Approximate values from a learned model for known or invented materials:

[ML-r²SCAN+U] CaLuFe₂WO₈ in P-1: hole effective mass = 14.9 m0
[ML-r²SCAN+U] CuMgV2O6 in Pca21: hole effective mass = 6.5 m0
[ML-r²SCAN] NaMgH3 in Cmcm: hole effective mass = 1.05 m0
[ML-r²SCAN+rVV10] CsSrP in P4/nmm: hole effective mass = 1.67 m0